## manganese cobalt phosphide (MnCoP6) in C2/m
ML-r²SCAN results
elastic modulus: 239 GPa

## SrPd2AsSi in I4/mmm
ML-r²SCAN results
elastic modulus: 111 GPa

## Ag5 As1 Se6 in C2/m
ML-r²SCAN results
elastic modulus: 59 GPa

## ordered CdSe0.25S0.75 in I-42m
ML-r²SCAN results
elastic modulus: 44 GPa

## zirconium molybdenum oxide (ZrMo4O12) in C2/m
ML-r²SCAN results
elastic modulus: 171 GPa

## zirconium manganese indium nitride (Zr3Mn2In3N5) in R32
ML-r²SCAN results
elastic modulus: 164 GPa

## ordered Mg0.25Zn0.75Ga3Ni3Rh in Pmn2_1
ML-r²SCAN results
elastic modulus: 167 GPa

## yttrium bismuth bromide (YBiBr6) in C2
ML-r2SCAN+rVV10 results
elastic modulus: 16 GPa

## yttrium manganese iridium silicide (Y2MnIr3Si4) in P-4m2
ML-r²SCAN results
elastic modulus: 150 GPa

## Mg10Ag8Bi5Pd5 intermetallic in P4_2/mnm
ML-GGA-PBEsol results
elastic modulus: 70 GPa

## BaTiGa7As16 in Cmm2
ML-r2SCAN+D4 results
elastic modulus: 89 GPa

## Mg5Co6Cu2Ni15Pt4 in P4/mmm
ML-r²SCAN results
elastic modulus: 205 GPa

## YTa3GaCu5 in P-31c
ML-r²SCAN results
elastic modulus: 152 GPa

## Cr1 Nb9 Ru25 Ti3 V2 in P4/mmm
ML-r²SCAN results
elastic modulus: 323 GPa

## As7 Ga4 Y3 in C2/m
ML-r²SCAN results
elastic modulus: 95 GPa

## CaLaRh2Ga in Imm2
ML-r²SCAN results
elastic modulus: 80 GPa